{"formula": "K2TlRhF6", "sg": "Fm-3m", "case": "point defect S_F", "xc": "ML-HSE06", "remark": "further charges may be stable", "(-/0) charge transition level above the VBM [eV]": 2.4}
{"formula": "HfSe2Cl12", "sg": "Fdd2", "case": "point defect v_Cl", "xc": "ML-r2SCAN+rVV10 with HSE06 band edges", "remark": "further charges may be stable", "(-/0) charge transition level above the VBM [eV]": 2.5}
{"formula": "monoclinic BaSi2O5", "case": "point defect Nb_Si", "xc": "ML-r2SCAN with HSE06 band edges", "remark": "further charges may be stable", "(-/0) charge transition level above the VBM [eV]": 5.5}
{"formula": "UH2Br", "sg": "R-3m", "case": "point defect v_Br", "xc": "ML-r2SCAN+rVV10 with HSE06 band edges", "remark": "further charges may be stable", "(-/0) charge transition level above the VBM [eV]": 1.6}
{"formula": "GeSe2", "sg": "P21/c", "case": "point defect Lu_Ge", "xc": "ML-r2SCAN+rVV10 with HSE06 band edges", "remark": "further charges may be stable", "(-/0) charge transition level above the VBM [eV]": 0.8}
{"formula": "inverse perovskite Sr3GeO", "sg": "Pnma", "case": "point defect B_Ge", "xc": "ML-r2SCAN+rVV10 with HSE06 band edges", "remark": "further charges may be stable", "(-/0) charge transition level above the VBM [eV]": 0.3}
{"formula": "Si2CO2", "sg": "Pnma", "case": "point defect Pt_O", "xc": "ML-HSE06", "remark": "further charges may be stable", "(-/0) charge transition level above the VBM [eV]": 3.6}
{"formula": "ZnSn2O5", "sg": "Cmcm", "case": "point defect Ni_Sn", "xc": "ML-r2SCAN with HSE06 band edges", "remark": "further charges may be stable", "(-/0) charge transition level above the VBM [eV]": 1.5}
{"formula": "CaZn(SO4)2", "sg": "C2/m", "case": "C on O's site", "xc": "ML-r2SCAN with HSE06 band edges", "remark": "further charges may be stable", "(-/0) charge transition level above the VBM [eV]": 4.0}
{"formula": "CdSi6ON8", "sg": "Imm2", "case": "point defect Sr_O", "xc": "ML-HSE06", "remark": "further charges may be stable", "(-/0) charge transition level above the VBM [eV]": 3.6}
{"formula": "Cu2CdSnSe2S2", "sg": "Fmm2", "case": "point defect Li_Cd", "xc": "ML-HSE06", "remark": "further charges may be stable", "(-/0) charge transition level above the VBM [eV]": 0.0}
{"formula": "Tl4Al6SiS13", "sg": "I-4c2", "case": "point defect N_S", "xc": "ML-DD-RSH-CAM", "remark": "further charges may be stable", "(-/0) charge transition level above the VBM [eV]": 1.0}
{"formula": "Li2ZnSiS4", "sg": "Pmn21", "case": "Zn on Si's site", "xc": "ML-r2SCAN with HSE06 band edges", "remark": "further charges may be stable", "(-/0) charge transition level above the VBM [eV]": 1.3}
{"formula": "InAsO4", "sg": "C2/c", "case": "point defect Mg_In", "xc": "ML-r2SCAN with HSE06 band edges", "remark": "further charges may be stable", "(-/0) charge transition level above the VBM [eV]": 1.5}
{"formula": "ScTaO4", "sg": "Pnc2", "case": "point defect Mo_Ta", "xc": "ML-HSE06", "remark": "further charges may be stable", "(-/0) charge transition level above the VBM [eV]": 3.8}
{"formula": "PbY2Si2O7F2", "sg": "P-1", "case": "point defect v_O", "xc": "ML-DD-RSH-CAM", "remark": "further charges may be stable", "(-/0) charge transition level above the VBM [eV]": 6.1}
{"formula": "Sc2Se3", "sg": "C2/m", "case": "point defect As_Se", "xc": "ML-HSE06", "remark": "further charges may be stable", "(-/0) charge transition level above the VBM [eV]": 0.4}
{"formula": "AgZn2AlS4", "sg": "I-42m", "case": "point defect Co_Zn", "xc": "ML-HSE06", "remark": "further charges may be stable", "(-/0) charge transition level above the VBM [eV]": 2.7}
{"formula": "Ag6Mo3O8(TeO3)4", "sg": "C2/c", "case": "point defect v_Ag", "xc": "ML-r2SCAN with HSE06 band edges", "remark": "further charges may be stable", "(-/0) charge transition level above the VBM [eV]": 0.8}
{"formula": "Al2Te3", "sg": "Cc", "case": "point defect Te_Al", "xc": "ML-DD-RSH-CAM", "remark": "further charges may be stable", "(-/0) charge transition level above the VBM [eV]": 0.7}
{"formula": "SrLa2Al2O7", "sg": "I4/mmm", "case": "point defect Cu_La", "xc": "ML-r2SCAN with HSE06 band edges", "remark": "further charges may be stable", "(-/0) charge transition level above the VBM [eV]": 1.5}
{"formula": "CsAgBi2O4", "sg": "C2/m", "case": "point defect C_O", "xc": "ML-r2SCAN with HSE06 band edges", "remark": "further charges may be stable", "(-/0) charge transition level above the VBM [eV]": 1.8}
{"formula": "SiO2", "sg": "P3221", "case": "point defect Al_Si", "xc": "ML-DD-RSH-CAM", "remark": "further charges may be stable", "(-/0) charge transition level above the VBM [eV]": 3.6}
{"formula": "Be2TeS", "sg": "I-42d", "case": "point defect Li_Be", "xc": "ML-r2SCAN with HSE06 band edges", "remark": "further charges may be stable", "(-/0) charge transition level above the VBM [eV]": 0.7}